## KNbBr6 [F-43m, no. 216]
ML-r²SCAN+rVV10 results
effective mass of electrons: 1.48 m₀

## CdSnN2 [R-3m]
ML-r²SCAN+rVV10 results
effective mass of electrons: 0.134 m₀

## Hf6Nb6Mo2SO36 [Cc, no. 9]
ML-r²SCAN results
effective mass of electrons: 4.5 m₀

## orthorhombic Ba(H2PO4)2
ML-r²SCAN results
effective mass of electrons: 0.51 m₀